Surrogate-model predictions for real and hypothetical materials:

tetragonal Na₄Ca₄Si₃SO₁₆ (space group I4₁/acd, #142), T = 300 K / ML-r2SCAN / isotopically pure lattice thermal conductivity 1.72 W/m·K
Y6AgGe2S14 (space group P1), at 300 K / ML-r2SCAN / isotopically pure lattice thermal conductivity 1.27 W/m·K
rhombohedral LaScB₂N₄ (space group R3̄m, #166), temperature: 300 / ML-r2SCAN / Tr(κL)/3 of the isotopically pure material at 300 K (BTE, r2SCAN functional) 8.5 W/m·K
hexagonal SrAl₂O₄ (space group P6₃22, #182) / ML-r²SCAN+rVV10 / Tr(κL)/3 of the isotopically pure material at 300 K (BTE, r2SCAN functional) 2.33 W/m·K